At the ML-r2SCAN with HSE06 band edges level, an O-on-Pb antisite in orthorhombic Pb2Sb2O7 (Ima2) (remark: further charges may be stable) shows a (-1/0) charge transition level above the VBM of 1.24 eV.

According to ML-r2SCAN+U, MgFeO(PO4) (P-1) (remark: without LO-TO splitting) has a highest-frequency Γ mode without LO–TO splitting of 1087 cm^-1.

At the ML-HSE06 level, an In-on-Te antisite in In6TeO12 (R-3) (remark: further charges may be stable) shows a (-1/0) charge transition level above the VBM of 0.87 eV.

At the ML model of the study of a defect (r2SCAN, against HSE06's band edges) level, a substitutional F impurity at the O site in BaO2 (I4/mmm) (remark: further charges may be stable) shows a defect formation energy at mid-gap under the most favorable growth conditions of 0.65 eV.

At the ML-r2SCAN level, the interchange of one Zn atom and one Zr atom in Zn5ZrN6 (C2/m) (charge: 0) shows a defect formation energy E_form of a closely spaced antisite pair of 0.44 eV.

At the ML-r2SCAN level, V2Be (I4/mcm) shows a formation energy per atom of -0.10 eV/atom.

At the ML-RPBE level, a (0001)-oriented Zr3Ti2In3 surface (P6_3/mcm) shows an E_ads(N) from RPBE of -2.65 eV.

According to ML-r2SCAN, amorphous Bi41Si36Al23 oxide (remark: a learned potential made the glass) has a static k value of 12.1.